AlCsP2 (P212121, orthorhombic) by ML-r²SCAN → rigidity modulus 19.1 GPa
elemental bismuth (R-3m, rhombohedral), dilute Ba solute by ML-r2SCAN+rVV10 → solution energy relative to the elemental solute -1.31 eV
amorphous magnesium tungsten niobium gallium oxide (W/(Mg+W+Nb+Ga) = 0.27, Nb/(Mg+W+Nb+Ga) = 0.26, Ga/(Mg+W+Nb+Ga) = 0.09) by ML-r2SCAN+rVV10 (remark: a learned potential made the glass) → energy of formation -2.60 eV/atom
Ni5In (P6/mmm, hexagonal), (21-30) surface by ML-r²SCAN → E_vac − E_F 4.38 eV